Estimates, from a fitted model

ML-estimated work function [eV]
Ce3Mg3SiPAu = 3.01
La6O = 3.13
Ni2O = 4.79
Al6Dy4O15 = 4.58
Ti1.015S1.4Se0.6 = 5.66
Tb0.3Y0.7PtMg = 3.30
Ta11Ni1.85Co0.15Se8 = 4.53
Bi2S0.2Te1.8Se = 5.06
LaTa6 = 3.23
La0.5Te1.5Ir = 4.48
CuBiP2S6 = 5.31
Zn1.19Sn0.81N2 = 4.50
AgH4Mo2S2N3 = 4.69
Bi2Co2Na = 3.22
EuBr = 2.76
ZrS1.9Se0.1 = 5.31